## amorphous As36Sb19Te45
ML-HSE06 results
remark: a learned potential made the glass
estimated gap without tail states: 1.29 eV

## Li2Cu3In(01-12) surface (space group R-3m)
ML-RPBE results
adsorption energy of N by RPBE: 0.72 eV

## InClF2 (space group P3221)
ML-r2SCAN+rVV10 results
hole mass: 5.6 m_e

## Si0.6Y0.26Ti0.14O1.87 glass
an ML model of a learned potential results
density: 3.17 g/cm³